Assume the ML-estimated ionization potential of CH6NSnCl2.75Br0.25 is 6.64 eV.